Calculated results with some random noise added

crystal, system, method, transition level below conduction band (+1/-1) [eV]
ferroelectric orthorhombic HfO2, Ti_Hf-V_O pair, approximate HSE06, 1.78